Surrogate-model predictions

Within estimated r²SCAN+rVV10, a cubic Ca₃SnO(110)/half-Heusler LiAlSi(110) junction is found to have a work per unit area to separate the interface into two free surfaces of 0.96 J m⁻².

Within estimated r²SCAN+rVV10, a tetragonal Co₂B(101)/half-Heusler HoAuSn(110) junction (remark: this method failed a lab check: work of separation) is found to have a work per unit area to separate the interface into two free surfaces of 3.13 J m⁻².

Within estimated r²SCAN+rVV10, a D03 Fe₃Al(111)/cubic Rb₂TeCl₆(111) junction (remark: this method failed a lab check: work of separation) is found to have a work per unit area to separate the interface into two free surfaces of 1.21 J m⁻².

an orthorhombic Y₃Ge₅(011)/fcc Ni(100) junction was studied in estimated r²SCAN+rVV10, where its work per unit area to separate the interface into two free surfaces equals 3.47 J m⁻².

a tetragonal Ti₄O₅(100)/β′-TaRu(110) junction was studied in estimated r²SCAN+rVV10, where its work per unit area to separate the interface into two free surfaces equals 3.78 J m⁻².

Within estimated r²SCAN+rVV10, a chalcopyrite CaGeN₂(001)/hexagonal ZnO(112̄0) junction is found to have a work per unit area to separate the interface into two free surfaces of 2.71 J m⁻².

Within estimated r²SCAN+rVV10, a hexagonal PdTe(101̄0)/cubic BaNbO₃(100) junction is found to have a work per unit area to separate the interface into two free surfaces of 1.24 J m⁻².

an orthorhombic FeB(210)/orthorhombic CsPbBr₃(010) junction was studied in estimated r²SCAN+rVV10 (remark: this method failed a lab check: work of separation), where its work per unit area to separate the interface into two free surfaces equals 0.74 J m⁻².

a rhombohedral CsGeI₃(112̄0)/orthorhombic LaYO₃(100) junction was studied in estimated r²SCAN+rVV10, where its work per unit area to separate the interface into two free surfaces equals 0.45 J m⁻².

Within estimated r²SCAN+rVV10, a tetragonal Ba₂Nb₅O₉(001)/cubic SrTl(110) junction is found to have a work per unit area to separate the interface into two free surfaces of 1.22 J m⁻².

a β-Mo₂N(101)/tetragonal Sn(100) junction was studied in estimated r²SCAN+rVV10, where its work per unit area to separate the interface into two free surfaces equals 3.33 J m⁻².

an orthorhombic Pd₂B(101)/orthorhombic Ta₃N₅(001) junction was studied in estimated r²SCAN+rVV10 (remark: this method failed a lab check: work of separation), where its work per unit area to separate the interface into two free surfaces equals 2.05 J m⁻².